Machine-learning estimates, not calculations

{"formula": "cubic yttrium oxide", "sg": "Ia-3", "case": "zirconium-beryllium pair (Zr_Y–Be_i)", "xc": "ML-HSE06", "binding energy (positive if they attract) (Zr_Y(-1) + Be_i(0) → Zr_Y–Be_i(-1)) [eV]": 0.38}
{"formula": "InGaZnO4", "sg": "P2/m", "case": "Ta on Zn's site next to a vacancy of Zn, an ordered alloy", "xc": "ML-predicted HSE06", "binding energy (positive if they attract) (Fermi level at the valence band's top) [eV]": -0.58}